formula & symmetry & case & theory & result \\
\hline
calcium silicon nitride (CaSiN$_2$) & P2$_1$/c, No. 14 & T/K = 300 & ML-r²SCAN & median lifetime (heat carriers) 2.0 ps \\
TlFe$_7$Cr$_{12}$O$_{48}$ & P1, No. 1 & - & ML-r2SCAN+U & lead of parallel spins over the best other order -4 meV per magnetic atom \\
La$_2$SiCl$_2$ & P$\bar{3}$m1, No. 164 & - & ML-r2SCAN+rVV10 & cohesive energy 5.1 eV/atom \\
Zn$_8$In$_7$NiAg$_8$ & Amm2, No. 38 & - & ML-r²SCAN & net moment 0.00 μB per atom \\
TiCd$_3$ & Cmcm, No. 63 & - & ML-r²SCAN & elastic constant (C33) 125 GPa \\
Pm-3n Cr3Si(110) on P63/mmc Tm(10-11) & - & - & ML-r2SCAN+rVV10 & contact potential 1.0 eV \\
Sr3Ga3NbSi2O14 & P321 & - & ML-r²SCAN & largest thickness coupling k2 1.0 % \\
valentinite-type Sb$_2$O$_3$(100) covered by NiAl(110) & - & - & ML-r2SCAN+rVV10 & spacing 2.3 Å \\
Y$_4$Mn$_2$Zn$_3$Ge$_6$Ir$_8$W & P1, No. 1 & - & ML-r²SCAN & resistivity times mean free path along worst axis 65 ×10⁻¹⁶ Ω m² \\
BaLaLuTiO$_6$ & Pc, No. 7 & - & ML-r²SCAN & Debye temperature of the mean phonon frequency 564 K \\
Na$_3$La$_3$RuO$_8$ & C222, No. 21 & - & ML-r2SCAN shifted to the HSE06 gap & direct absorption at 589 nm 0 per μm \\
Ta2NbB6 & C222 & - & ML-r²SCAN & states at Fermi level 0.27 per eV per atom \\